Ba11Cd2Ga8Sb14 (P212121)
functional: ML-r²SCAN+rVV10, averaged at 300 K
average hole effective mass: 0.95 m_0

Sr3MgSi2O8 (P-3m1)
functional: ML-r2SCAN
hole eff. mass: 3.7 m_0